Mn3Co2Ge3 in C2
functional: ML-r²SCAN
bulk modulus: 115 GPa

C3H3O2Br in Cmc21, F on O's site
functional: ML-r²SCAN with HSE06 band edges
remark: further charges may be stable
transition level above valence band (0/-1): 3.3 eV

triclinic Ni7CoW8O32 in P1, no. 1
functional: ML-r²SCAN
predicted band gap: 1.4 eV

VZnCuP2 in P21/m
functional: ML-r²SCAN+rVV10
formation energy: -0.4 eV/atom

tetragonal CrAl2O6 in I-42m, no. 121
functional: ML-r²SCAN+rVV10
bulk modulus: 82 GPa

LaYO3 (110) [Pnma] on InSe (0001) [P63/mmc], lattice match 2
functional: ML-r²SCAN+rVV10
remark: this method failed a lab check
work of separation: 0.3 J/m²

trigonal Zr2Pd4GaSc in P-3m1, no. 164
functional: ML-r²SCAN
plasma frequency: 4.2 eV

amorphous Al6Te94
functional: ML-r²SCAN+rVV10
remark: a learned potential made the glass
formation energy: 0.1 eV/atom

trigonal Ba3ZrSn2O9 in P-3m1, no. 164
functional: ML-r²SCAN
bulk modulus: 161 GPa

amorphous Si0.57Al0.29B0.14OxNy (N/(N+O) = 0.42)
functional: ML-r²SCAN
remark: a learned potential made the glass
static dielectric constant: 6.7

orthorhombic bismuth arsenide in Pnma, no. 62
functional: ML-r²SCAN
shear modulus: 15 GPa

In0.9375Ga0.0625As/Al0.75Ga0.25Sb on GaSb(001)
functional: ML-HSE06 + spin-orbit coupling
remark: this method failed a lab check
hole barrier from the first layer into the second: -0.3 eV

monoclinic AuIr31 in Cm, no. 8
functional: ML-r²SCANh
formation energy: 0.0 eV/atom

orthorhombic CsNb4Br11 in Pmma, no. 51, Se substitutional on Br (Se_Br)
functional: ML-r²SCAN+rVV10 with HSE06 band edges
remark: further charges may be stable
transition level above valence band (0/-1): 0.9 eV

triclinic Ba6Ca3Hf2ZrO15 in P-1, no. 2
functional: ML-r²SCAN
hole mass: 4 m_e

MgAl2O4 (100) [Fd-3m]/Li2ZrF6 (10-10) [P-31m] heterojunction
functional: ML-r²SCAN+rVV10 with HSE06 band edges
valence offset (film less substrate): 2.7 eV